- La3 Sc4 Zr4 in Immm, #71: ML-r²SCAN longitudinal sound velocity 4.01 km s⁻¹
- C4 N2 P3 Ta12 Zn3 in F$\bar{4}$3m, #216: ML-r²SCAN longitudinal sound velocity 5.63 km s⁻¹